We used a machine-learned model to estimate what the named method would give for every value below; these are not calculations or measurements. Some random noise has been added.

According to estimated hybrid DFT (HSE06), the binding energy (positive if they attract) (between neutral defects) for F on Ge's site next to interstitial B in zinc-blende SiGe (F-43m, an ordered alloy) equals 3.97 eV.
Going by estimated r2SCAN+rVV10, the film-substrate work of separation (including relaxation, with the impurity remaining on the surface where it is more stable) for Ag (111) bonded to TaN-terminated Ta2N (-12-11) with 8.8 F atoms per square nanometre in between (remark: this method has passed no lab check, and failed one on pairs that react) should be 0.6 J m⁻².
For reference, the estimated DFT (r2SCAN) segregation energy (minimum dopant energy over interface sites minus its energy within the semiconductor) for the Pb (fcc)/Si (110) interface with the S_Si substitutional defect (remark: an idealized interface) is about -2.6 eV.
For the binding energy (positive if they attract) (between neutral defects) of the selenium-lanthanum pair (Se(Ge)–La(Ge)) in diamond-cubic germanium, estimated hybrid DFT (HSE06) yields 2.72 eV.
At the estimated hybrid DFT (HSE06) level, the association energy (neutral defects, positive means attraction) for Cd on Ge's site next to Ru on Si's site in zinc-blende SiGe (F-43m, an ordered alloy) is 0.55 eV.
Applied to the O interstitial added to a single Zn3V defect in diamond-cubic Ge (Fd-3m), estimated hybrid DFT (HSE06) gives the interstitial trapping energy (energy before capture minus energy after, neutral charge states throughout) as about 2.31 eV.
Our estimated r2SCAN+rVV10 estimate of the interfacial work of separation (both surfaces relaxed, impurity retained by the one that binds it more strongly) for Be (0001) on B-terminated NbB2 (0001) with S at a coverage of 0.62 ML where the two meet (remark: this method has passed no lab check, and failed one on pairs that react) is about 1.4 J m⁻².
Within the estimated r2SCAN+rVV10 approximation, the work of adhesion (energy per area to part the interface into relaxed surfaces, leaving the impurity where the energy is lower) for an interface holding P at 9.7 atoms per nm² between Pd (111) and PdCoO2 (01-12) (remark: this method has passed no lab check, and failed one on pairs that react) takes the value 1.9 J m⁻².
Property: Eb for neutral defects (> 0 is attractive); system: a nearest-neighbor H(C)–La(C) pair in diamond (C); estimated hybrid DFT (HSE06) value: 7.48 eV.
With estimated hybrid DFT (HSE06), the complex binding energy (sum of the two neutral formation energies minus that of the neutral pair) for the nearest-neighbour configuration of Mg on the Mo sublattice and an added C atom on top of the layer in ML MoSe2 is 1.6 eV.
The estimated hybrid DFT (HSE06) result for the binding energy (positive if they attract) (between neutral defects) of a pair made of Zn substituting for Al and Ag substituting for Al in 2H-AlN is 0.8 eV.
Property: binding energy (positive if they attract) (between neutral defects); system: a complex of titanium at an interstitial site and a substitutional vanadium impurity in diamond cubic Si (Fd3̄m); estimated hybrid DFT (HSE06) value: about 2.0 eV.
If estimated DFT (r2SCAN) is used for an interface between V3Si and SiGe (001) containing a substitutional N atom (remark: an idealized interface), the resulting interfacial segregation energy is about -3.87 eV.
Result for a single Mn interstitial placed at the amorphous Al2Si2O7-on-Ge (001) interface (remark: an idealized interface; a learned potential made the glass), estimated DFT (r2SCAN) level, segregation energy per dopant atom: -2.02 eV.
If you need the binding energy (positive if they attract) (between neutral defects) for the Ti_Si–Li_i center in Si, estimated hybrid DFT (HSE06) gives 0.7 eV.
Density functional theory with estimated r2SCAN+rVV10 puts the relaxed work of separation (impurity left on the energetically preferred surface) for the Tl (0001)/B-terminated TaB2 (0001) junction incorporating O at a dose of 1.3e15 cm^-2 (remark: this method has passed no lab check, and failed one on pairs that react) at about 1.06 J m⁻².
